Calculated results with some random noise added

At the approximate HSE06 level, a nearest-neighbor pair of an O vacancy and Ca in place of one Hf atom in monoclinic HfO2 (space group P21/c) (remark: the host may rearrange around Ca_Hf(0)) shows a binding energy (positive if they attract) (between neutral defects) of 6.76 eV.
At the approximate HSE06 level, the V_Zr defect immediately neighbouring Ti at a site normally held by Zr in m-ZrO2 (remark: Ti_Zr–v_Zr can rearrange into a lower defect; v_Zr can rearrange into a lower defect) shows a Fermi-level-dependent binding energy at mid-gap of 0.53 eV.